Values estimated by a neural network for possibly hypothetical materials (not first-principles results).

An isolated Sc impurity in hexagonal palladium (Pd) [P63/mmc, No. 194] was studied in ML-r²SCAN, where its heat of solution from its element equals -3.66 eV.
Within an ML model of a learned potential, Y0.64Si0.36OxNy glass (N/(N+O) = 0.4) is found to have a density of 4.51 g/cm³.